Output of a DFT surrogate for real and hypothetical materials

When Nd2NbVO8 in I41/amd is calculated with ML-r²SCAN (remark: 4f levels left out), the predicted band gap is 3.5 eV.
When CaSrRhGa in R3m is calculated with ML-r2SCAN+rVV10, the Drude plasma energy ħΩ_p is 3.7 eV.
We ran ML-r2SCAN+rVV10 on a-AlBaBOxNy (Al:Ba:B = 73:22:5, O:N = 65:35) (remark: a learned potential made the glass) and found that its volumetric mass density is 3.8 g/cm³.
When Cu and Ir on each other's sites in MgCu3Ir4O12 in Im-3 (charge: 0) is calculated with ML-r²SCAN, the site-exchange energy for two neighboring atoms is 1.0 eV.
We ran ML-r²SCAN on La2Ag2Ga3 in C2/m and found that its ΔEf is -0.5 eV/atom.
When CaMnNiO4 in Cm is calculated with ML-HSE, the predicted band gap is 2.5 eV.
When a NiAl (110)/In2O3 (110) (bixbyite structure) stack is calculated with ML-r2SCAN+rVV10 (remark: this method failed a lab check), the ideal work of separation (W_sep) is 1.9 J m-2.
We ran ML-r²SCAN on one rhodium and one platinum atom with their lattice sites swapped in Mn4Rh3Pt in I4/mmm (charge: 0) and found that its site-exchange energy for two neighboring atoms is 0.1 eV.